{"formula": "LaGaO3/K0.5Na0.5Nb0.5Sb0.5O3 on CaTiO3(001)", "xc": "an ML model of a dielectric-dependent hybrid+SOC", "remark": "this method failed a lab check", "valence band offset (LaGaO3 relative to K0.5Na0.5Nb0.5Sb0.5O3) [eV]": 0.45}
{"formula": "InAlAs2 (001) covered by YIn3", "xc": "ML-r²SCAN with HSE06 band edges", "remark": "this method failed a lab check", "n-type Schottky barrier [eV]": 0.20}
{"formula": "Ag33Sr20(0 0 1) slab", "sg": "Immm", "xc": "an ML model of the study of adsorption in HSE06 (starting from r²SCAN's structures)", "H adsorption energy (HSE06) [eV]": -0.36}
{"formula": "HfSc2Mn2PbO9", "sg": "P21", "xc": "ML-r²SCAN+U", "effective hole mass [m₀]": 6.1}
{"formula": "interface of KNbO3 with CaSn0.75Zr0.25O3, pseudomorphic on SrMnO3(001)", "xc": "an ML model of a dielectric-dependent hybrid+SOC", "remark": "this method failed a lab check", "valence band offset (KNbO3 relative to CaZr0.25Sn0.75O3) [eV]": 0.65}
{"formula": "MgTiO3 (10−14)/Tl (0001) interface", "xc": "ML-r²SCAN+rVV10", "remark": "this method failed a lab check", "interface separation energy [J/m^2]": 0.46}
{"formula": "LaCuOSe (100) covered by Ni3Se2 (01-12)", "xc": "ML-r²SCAN+rVV10", "remark": "this method failed a lab check", "work of separation per unit area [J/m^2]": 0.80}
{"formula": "CuGeAsS", "sg": "R3m", "case": "C on As's site", "xc": "ML-hybrid DFT (HSE06)", "remark": "further charges may be stable", "charge-state transition level (0/-) referenced to the VBM [eV]": 0.05}